# Values estimated by a neural network for materials that may not exist

We ran ML-r²SCAN on Hf2Mg3Al2Ir2 [I4/mmm, tetragonal] and found that its imaginary part of the interband dielectric function at 0.5 eV is 30.2. When La2Ni2Ga [Immm, orthorhombic] is calculated with ML-r²SCAN, the imaginary part of the interband dielectric function at 0.5 eV is 62. We ran ML-r²SCAN on La2Ru2In [C2/c, monoclinic] and found that its imaginary part of the interband dielectric function at 0.5 eV is 42.8. When Au9InSn2 [Cm, monoclinic] is calculated with ML-r²SCAN, the imaginary part of the interband dielectric function at 0.5 eV is 125. We ran ML-r²SCAN on Zr4IrSb3 [R-3m] and found that its imaginary part of the interband dielectric function at 0.5 eV is 57. When MgMnIr3Ge [P-31m, trigonal] is calculated with ML-r²SCAN, the imaginary part of the interband dielectric function at 0.5 eV is 39.3. When La2Ni9In [Cmmm, orthorhombic] is calculated with ML-r²SCAN, the imaginary part of the interband dielectric function at 0.5 eV is 81. When Ba2ZnN [P2/m] is calculated with ML-r²SCAN, the imaginary part of the interband dielectric function at 0.5 eV is 19.2. We ran ML-r²SCAN on Y2Mn2Fe6Co9 [R-3m] and found that its imaginary part of the interband dielectric function at 0.5 eV is 77. When NbNiAl5 [P21/m, monoclinic] is calculated with ML-r²SCAN, the imaginary part of the interband dielectric function at 0.5 eV is 41.3. When Sr9As12Pd4Pt8 [P-62m, hexagonal] is calculated with ML-r²SCAN, the imaginary part of the interband dielectric function at 0.5 eV is 40.2. When Fe12CuZn5 [I4/mmm, tetragonal] is calculated with ML-r²SCAN, the imaginary part of the interband dielectric function at 0.5 eV is 67. When Ca4AuBi2As2 [P4/mmm, tetragonal] is calculated with ML-r2SCAN+rVV10, the imaginary part of the interband dielectric function at 0.5 eV is 10.9. When Zr4RhN2 [Cmcm, orthorhombic] is calculated with ML-r²SCAN, the imaginary part of the interband dielectric function at 0.5 eV is 59. When Y3CaSc3S8 [R-3m] is calculated with ML-r²SCAN, the imaginary part of the interband dielectric function at 0.5 eV is 8.3. When Fe8Al [P1] is calculated with ML-r²SCAN, the imaginary part of the interband dielectric function at 0.5 eV is 67.